{"compound": "Th14ScMg", "space_group": "Cccm", "method": "ML-DFT-r2SCAN", "luminous transmittance T_lum for a 10 nm thin film [%]": 14.8}
{"compound": "tetragonal Au5Cu4Si", "space_group": "P4/mmm, tetragonal", "method": "ML-DFT-r2SCAN", "luminous transmittance T_lum for a 10 nm thin film [%]": 34.0}
{"compound": "hexagonal CaIn2NiRh", "space_group": "P6_3/mcm, hexagonal", "method": "ML-DFT-r2SCAN", "luminous transmittance T_lum for a 10 nm thin film [%]": 32.8}
{"compound": "La3GeN", "space_group": "Cmcm", "method": "ML-DFT-r2SCAN", "luminous transmittance T_lum for a 10 nm thin film [%]": 32.9}
{"compound": "NaPt4Si3", "space_group": "P4/mmm", "method": "ML-DFT-r2SCAN", "luminous transmittance T_lum for a 10 nm thin film [%]": 27.4}
{"compound": "tetragonal CCr4Ga", "space_group": "P4/mmm, tetragonal", "method": "ML-DFT-r2SCAN", "luminous transmittance T_lum for a 10 nm thin film [%]": 21.9}
{"compound": "orthorhombic Ca4GaTi", "space_group": "I2_12_12_1, orthorhombic", "method": "ML-DFT-r2SCAN", "luminous transmittance T_lum for a 10 nm thin film [%]": 41.7}
{"compound": "orthorhombic CrNiPtRh", "space_group": "Pmmm, orthorhombic", "method": "ML-DFT-r2SCAN", "luminous transmittance T_lum for a 10 nm thin film [%]": 11.5}
{"compound": "TiZn2Ni9", "space_group": "P4/mmm", "method": "ML-DFT-r2SCAN", "luminous transmittance T_lum for a 10 nm thin film [%]": 16.5}
{"compound": "tetragonal Pd2RhY3", "space_group": "P4/mmm, tetragonal", "method": "ML-DFT-r2SCAN", "luminous transmittance T_lum for a 10 nm thin film [%]": 47.4}
{"compound": "tetragonal CrIr2Zn2", "space_group": "I4/mmm, tetragonal", "method": "ML-DFT-r2SCAN", "luminous transmittance T_lum for a 10 nm thin film [%]": 11.7}
{"compound": "hexagonal IrLaZr", "space_group": "P-62m, hexagonal", "method": "ML-DFT-r2SCAN", "luminous transmittance T_lum for a 10 nm thin film [%]": 28.9}
{"compound": "Sr3Al8Sb", "space_group": "R3m", "method": "ML-DFT-r2SCAN", "luminous transmittance T_lum for a 10 nm thin film [%]": 18.5}
{"compound": "rhombohedral Li2MgPdSc4", "space_group": "R-3m, rhombohedral", "method": "ML-DFT-r2SCAN", "luminous transmittance T_lum for a 10 nm thin film [%]": 38.9}
{"compound": "Hf2IrSi", "space_group": "Amm2", "method": "ML-DFT-r2SCAN", "luminous transmittance T_lum for a 10 nm thin film [%]": 22.1}
{"compound": "tetragonal CuGe2ScY", "space_group": "I-4m2, tetragonal", "method": "ML-DFT-r2SCAN", "luminous transmittance T_lum for a 10 nm thin film [%]": 27.0}